Compound, Space group, Case, Method, Result
BaMg2Si2O7, C2/c, "(110) surface, from the bulk band edges", ML-DFT-r2SCAN, ionization potential (IP) 7.20 eV
Te solute in Cu at 800 K, -, -, ML-DFT-r2SCAN, Gibbs free energy of grain boundary segregation -0.92 eV